# Machine-learning estimates for possibly hypothetical materials

[ML-r2SCAN+rVV10] C8H7CdFO6 (P-1): predicted VBM–CBM gap = 3.81 eV
[ML-DFT-r2SCAN] Ti2WNi (P4/mmm): predicted VBM–CBM gap = 0.00 eV